ML estimates for possibly hypothetical materials

At the ML-DFT-r2SCAN level, Sr2Pd2Ag (C2/c) shows a formation energy from the elements of -0.53 eV per atom.

According to ML-DFT-r2SCAN, V3C (I4/mmm) has a formation energy from the elements of -0.36 eV per atom.

According to ML-DFT-r2SCAN, Ta4Ti4W (R-3) has a formation energy from the elements of 0.04 eV per atom.

At the ML-DFT-r2SCAN level, ZrScFe10Si10Pd18 (R3) shows a formation energy from the elements of -0.44 eV per atom.

At the ML-DFT-r2SCAN level, Ga5Pt6Sb (Immm) shows a formation energy from the elements of -0.53 eV per atom.

At the ML-r2SCAN+rVV10 level, C15H14N2O2 (P-1) shows a formation energy from the elements of -0.12 eV per atom.

According to ML-DFT-r2SCAN, LiTiB (Cmcm) has a formation energy from the elements of -0.39 eV per atom.

According to ML-DFT-r2SCAN, CaNiFe3 (I4mm) has a formation energy from the elements of 0.12 eV per atom.

According to ML-r2SCAN+rVV10, AlInCo3Ge2 (Pmma) has a formation energy from the elements of -0.13 eV per atom.

At the ML-DFT-r2SCAN level, KNa4CuO2Se (P4/mmm) shows a formation energy from the elements of -1.25 eV per atom.

At the ML-DFT-r2SCAN level, CaYPd2 (P4/mmm) shows a formation energy from the elements of -0.80 eV per atom.

According to ML-r2SCAN+D4, La2AsBr2 (R-3m) has a formation energy from the elements of -2.04 eV per atom.

At the ML-DFT-r2SCAN level, TaPd7Sb2 (I4/mmm) shows a formation energy from the elements of -0.41 eV per atom.

According to ML-DFT-r2SCAN, AuFe2Rh3 (P-4m2) has a formation energy from the elements of -0.06 eV per atom.

According to ML-r2SCAN+rVV10, CaSc3NOF12 (C2/m) has a formation energy from the elements of -3.62 eV per atom.

According to ML-DFT-r2SCAN, RuZn2 (I4/mmm) has a formation energy from the elements of -0.04 eV per atom.

At the ML-DFT-r2SCAN level, LiAlSeS (Cc) shows a formation energy from the elements of -1.35 eV per atom.

According to ML-DFT-HSE06, Y6NiSe5 (C2/m) has a formation energy from the elements of -1.79 eV per atom.

At the ML-DFT-r2SCAN level, Ba13Ca3La2FeB2 (C2/m) shows a formation energy from the elements of 0.07 eV per atom.

At the ML-r2SCAN+rVV10 level, NaInSnO4 (I-4) shows a formation energy from the elements of -1.71 eV per atom.

At the ML-r2SCAN+rVV10 level, C7H11NO3S (Pc) shows a formation energy from the elements of -0.31 eV per atom.

At the ML-r2SCAN+rVV10 level, RbNaYInSe4 (Pna2_1) shows a formation energy from the elements of -1.49 eV per atom.

At the ML-DFT-r2SCAN level, LaYGa2O6 (Fddd) shows a formation energy from the elements of -2.94 eV per atom.

At the ML-DFT-r2SCAN level, MgVRuSi (F-43m) shows a formation energy from the elements of -0.30 eV per atom.